{"compound": "F-43m ZnS(111)A on P21/c Ag2SiS3(10-1)", "method": "ML-r2SCAN+rVV10 with HSE06 band edges", "barrier height for holes going from the film to the substrate [eV]": -0.27}
{"compound": "Pca21 HfO2(100) on Cmc21 SrBi2Ta2O9(100)", "method": "ML-r2SCAN+rVV10 with HSE06 band edges", "barrier height for holes going from the film to the substrate [eV]": -0.37}
{"compound": "Pna21 ZnCl2(010) on Fm-3m GeTe(110), fit 2", "method": "ML-r2SCAN+rVV10 with HSE06 band edges", "barrier height for holes going from the film to the substrate [eV]": -3.51}
{"compound": "CaTiO₃(001) deposited on cubic GaN(110)", "method": "ML-r2SCAN+rVV10 with HSE06 band edges", "barrier height for holes going from the film to the substrate [eV]": -2.01}
{"compound": "Th₃N₄(0001) deposited on RbBr(100)", "method": "ML-r2SCAN+rVV10 with HSE06 band edges", "barrier height for holes going from the film to the substrate [eV]": 2.54}
{"compound": "CuScO₂(101̄0) deposited on Ca₄P₂O(001)", "method": "ML-r2SCAN+rVV10 with HSE06 band edges", "barrier height for holes going from the film to the substrate [eV]": -1.55}
{"compound": "NaI(100) deposited on LaSb₅O₁₂(101̄4)", "method": "ML-r2SCAN+rVV10 with HSE06 band edges", "barrier height for holes going from the film to the substrate [eV]": 1.39}
{"compound": "NaCl(100) deposited on CuInS₂(110)", "method": "ML-r2SCAN+rVV10 with HSE06 band edges", "barrier height for holes going from the film to the substrate [eV]": -3.02}
{"compound": "SnS(100) deposited on YPtSb(110), fit 3", "method": "ML-r2SCAN+rVV10 with HSE06 band edges", "barrier height for holes going from the film to the substrate [eV]": -1.11}
{"compound": "Ag₂ZnSnS₄(001) deposited on CuAlS₂(101)", "method": "ML-r2SCAN+rVV10 with HSE06 band edges", "barrier height for holes going from the film to the substrate [eV]": 0.30}
{"compound": "Cu₂HgSiTe₄(001) deposited on SnO₂(100)", "method": "ML-r2SCAN+rVV10 with HSE06 band edges", "barrier height for holes going from the film to the substrate [eV]": 3.30}
{"compound": "I4/mmm Bi2O2Te(103) on P-4m2 CdZnTe2(100) [zincblende (110)]", "method": "ML-r2SCAN+rVV10 with HSE06 band edges", "barrier height for holes going from the film to the substrate [eV]": 0.03}
{"compound": "K₂Te(110) deposited on La₂Zr₂O₇(110)", "method": "ML-r2SCAN+rVV10 with HSE06 band edges", "barrier height for holes going from the film to the substrate [eV]": 2.15}
{"compound": "Ba₂PCl(101̄4) deposited on rhombohedral Al₂O₃(0001)", "method": "ML-r2SCAN+rVV10 with HSE06 band edges", "barrier height for holes going from the film to the substrate [eV]": 3.90}
{"compound": "CsN₃(112) deposited on tetragonal BaTiO₃(100)", "method": "ML-r2SCAN+rVV10 with HSE06 band edges", "barrier height for holes going from the film to the substrate [eV]": 0.13}
{"compound": "Mg₄Nb₂O₉(0001) deposited on AlSb(111)B", "method": "ML-r2SCAN+rVV10 with HSE06 band edges", "barrier height for holes going from the film to the substrate [eV]": -4.06}
{"compound": "YOF(0001) deposited on CuInS₂(110)", "method": "ML-r2SCAN+rVV10 with HSE06 band edges", "barrier height for holes going from the film to the substrate [eV]": -2.58}
{"compound": "La₃TaO₇(110) deposited on SrO₂(001)", "method": "ML-r2SCAN+rVV10 with HSE06 band edges", "barrier height for holes going from the film to the substrate [eV]": 0.18}
{"compound": "InAs(110) deposited on ZnO(0001)B, fit 2", "method": "ML-r2SCAN+rVV10 with HSE06 band edges", "barrier height for holes going from the film to the substrate [eV]": 1.79}
{"compound": "R-3m AgInO2(01-12) on R-3m Ba2NF(10-14)", "method": "ML-r2SCAN+rVV10 with HSE06 band edges", "barrier height for holes going from the film to the substrate [eV]": -1.19}
{"compound": "BiCuS₂(001) deposited on CuBr(110)", "method": "ML-r2SCAN+rVV10 with HSE06 band edges", "barrier height for holes going from the film to the substrate [eV]": -0.43}
{"compound": "F-43m BeSe(110) on Cmc21 HfGeTe4(010)", "method": "ML-r2SCAN+rVV10 with HSE06 band edges", "barrier height for holes going from the film to the substrate [eV]": -1.51}
{"compound": "Sr₃SiO₅(110) deposited on MgSiN₂(010)", "method": "ML-r2SCAN+rVV10 with HSE06 band edges", "barrier height for holes going from the film to the substrate [eV]": 0.05}
{"compound": "LaSeF(101̄0) deposited on hexagonal MoTe₂(0001)", "method": "ML-r2SCAN+rVV10 with HSE06 band edges", "barrier height for holes going from the film to the substrate [eV]": -0.27}
{"compound": "ScAlO₃(100) deposited on RuSi(110)", "method": "ML-r2SCAN+rVV10 with HSE06 band edges", "barrier height for holes going from the film to the substrate [eV]": -3.95}
{"compound": "NdNbO₄(010) deposited on InGaSb₂(112) [zincblende (110)]", "method": "ML-r2SCAN+rVV10 with HSE06 band edges", "remark": "4f levels left out", "barrier height for holes going from the film to the substrate [eV]": -3.92}
{"compound": "BiFeO₃(112̄0) deposited on trigonal La₂O₃(0001)", "method": "ML-r2SCAN+rVV10 with HSE06 band edges", "barrier height for holes going from the film to the substrate [eV]": 0.25}
{"compound": "Cm B4C(010) on I-42d AgAlTe2(101)", "method": "ML-r2SCAN+rVV10 with HSE06 band edges", "barrier height for holes going from the film to the substrate [eV]": -0.92}
{"compound": "Fddd Sc2Te3(001) on Cmce P(010)", "method": "ML-r2SCAN+rVV10 with HSE06 band edges", "barrier height for holes going from the film to the substrate [eV]": 0.11}
{"compound": "BaO₂(001) deposited on Si₂N₂O(110)", "method": "ML-r2SCAN+rVV10 with HSE06 band edges", "barrier height for holes going from the film to the substrate [eV]": 0.13}
{"compound": "CuNbO₃(110) deposited on Mg₃P₂O₈(011)", "method": "ML-r2SCAN+rVV10 with HSE06 band edges", "barrier height for holes going from the film to the substrate [eV]": 2.15}
{"compound": "cubic C(110) deposited on LuVO₄(110)", "method": "ML-r2SCAN+rVV10 with HSE06 band edges", "barrier height for holes going from the film to the substrate [eV]": 2.24}